ML estimates for possibly hypothetical materials.

We ran ML-r2SCAN+rVV10 on orthorhombic CrPt$_{5}$ (Cmmm) and found that its K$_{0}$ is 259 GPa.
We ran ML-r2SCAN on monoclinic AlAs$_{3}$B$_{7}$Li$_{3}$P$_{6}$ (Cc) and found that its m$_{h}$ is 0.5 m₀.
We ran ML-r2SCAN on monoclinic Ge$_{4}$Ho$_{3}$Pt$_{7}$ (C2/m) and found that its bare plasma frequency ω$_{pl}$ is 2.8 eV.
We ran ML-r2SCAN on the Sn–Te antisite pair in tetragonal PdSnTe (P4/nmm) (charge: 0) and found that its formation energy of a close antisite pair is 1.2 eV.
We ran ML-r2SCAN on tetragonal AlCu$_{7}$In$_{2}$MgZn (P4/mmm) and found that its elastic shear modulus is 42 GPa.
We ran ML-r2SCAN on orthorhombic Al$_{3}$CuY (Cmcm) and found that its K$_{0}$ is 93 GPa.
We ran ML-HSE06 on a learned potential's paths on Mg vacancy diffusion in monoclinic IrMgPt$_{2}$ (P2$_{1}$/c) (path: the easiest) and found that its migration energy is 1.6 eV.
When a N atom occupying an O lattice site in monoclinic O$_{3}$SiZn (C2/c) (in the growth that favours it most) is calculated with ML-r2SCAN with HSE06 band edges (remark: further charges may be stable), the formation energy (E$_{F}$ = E$_{g}$/2) is 2.2 eV.
When monoclinic Mg$_{4}$Se$_{6}$Sn (Cc) is calculated with ML-r2SCAN+rVV10, the m$_{h}$ is 1.4 m₀.
We ran ML-r2SCAN+rVV10 on Fm-3m DyH2(111) on Pm-3m ScPd3(110) (remark: this method failed a lab check) and found that its work of separation (WoS) is 2.8 J/m2.
We ran ML-r2SCAN on Fe$_{69}$B$_{26}$Co$_{5}$ metallic glass (remark: a learned potential made the glass; the modulus is about 15% above a fully relaxed glass's) and found that its modulus of elasticity is 193 GPa.
We ran ML-r2SCAN+rVV10 on a (001)-oriented monoclinic Ba$_{5}$Cl$_{6}$O$_{4}$Si surface (C2/c) (from the bulk band edges) and found that its ionization potential (IP) is 5.6 eV.